Source of all values: a machine-learned model estimating the named method's output, not calculations or measurements. Some random noise has been added.

With ML-HSE06, the association energy (energy released on pairing, with all species neutral) for a pair of adjacent defects in zinc-blende GaP comprising a single F interstitial and O substituting for P is about 3.4 eV.
When substitutional Ge on the Al site with Ca on the La sublattice as its nearest neighbour in rhombohedral LaAlO3 (remark: all defects neutral) is treated with ML-HSE06, the defect-pair binding energy is 4.70 eV.
Estimated neutral-pair binding energy for the nearest-neighbour pair of Y at a site normally held by Ga and an interstitial O atom in zinc-blende GaAs (ML-HSE06): about 1.07 eV.
Property: pair dissociation energy (energy needed to split the neutral pair into isolated neutral defects); system: an extra Ru atom on the monolayer and one Br atom in place of a host Se atom side by side in monolayer MoSe2; ML-HSE06 value: 2.0 eV.
With ML-HSE06, the pair binding energy (neutral charge states, negative if unbound) for the product of one Cu atom in an interstitial position falling into an empty O lattice site in Cu2O is 0.87 eV.
With ML-HSE06, the defect-pair binding energy for an extra Co atom on the monolayer taken up by a vacant W site in monolayer WS2 (remark: all defects neutral) is 4.14 eV.
Here the pair binding energy for one Cr atom in place of a host Si atom immediately neighbouring an extra Li atom between lattice sites in α-quartz SiO2 (remark: all defects neutral) is given by ML-HSE06 as about 5.6 eV.
